Note: every value here is a machine-learned estimate of the named method's result; none was calculated or measured. Some random noise has been added.

ML-estimated r2SCAN+rVV10 puts the interfacial work of separation (both surfaces relaxed, impurity retained by the one that binds it more strongly) for the Pt(111)/SrMoO4(001) (scheelite structure) junction incorporating Mg at a coverage of 0.23 ML (remark: this method failed a lab check: a work of adhesion's change between two substrates) at 1.1 J/m².
With the ML-estimated r2SCAN functional, the relaxed separation work for the Pt(001)/Re-ended ReB2(0001) (rhenium diboride structure) interface with B impurities at 1.4e15 cm⁻² (remark: not checked against measurements) works out to about 4.33 J/m2.
Checked the ML-estimated HSE06 pairing energy (isolated neutral defects minus neutral pair, positive if bound) for W at a site normally held by Ge immediately neighbouring Zr substituting for Ge in germanium and got about 1.4 eV.
The ML-estimated r2SCAN functional places the best-site segregation energy (interface minus semiconductor interior) for an interstitial Mn atom at the Hf5Ge3/SiGe(001) interface (remark: an idealized interface) at -2.42 eV.
What does ML-estimated r2SCAN+rVV10 give for the separation energy per unit area (after relaxation, impurity kept on the side that minimizes the energy) of WSi2(001) (molybdenum disilicide structure) covered first with Cr at a coverage of 1/3 ML and then with CuZn(110) (remark: this method has passed no lab check, and failed one on pairs that react)? 2.8 J/m2.
With the ML-estimated HSE06 functional, the defect-defect binding energy for substitutional Co on the Ge site in the first coordination shell of an extra Fe atom between lattice sites in SiGe (F-43m) (remark: all defects neutral) works out to 1.7 eV.
Checked the ML-estimated HSE06 pair binding energy (energy of the isolated neutral defects minus that of the neutral pair) for interstitial Zr and the Ru_Al substitutional defect on neighbouring sites in AlN and got about 4.28 eV.
